1. CaZn11Si in C2/m, no. 12: ML-r2SCAN interband ε2 (2 eV) 36.8
2. TlGeBr3 in Pnma, no. 62: ML-r²SCAN+rVV10 and r²SCAN strongest infrared line's intensity 279 km/mol